Task: estimate the ML-DD-r2SCANH with spin-orbit coupling result for Cs2Cd2O3 (space group No. 12).
Answer: estimated Eg 3.1 eV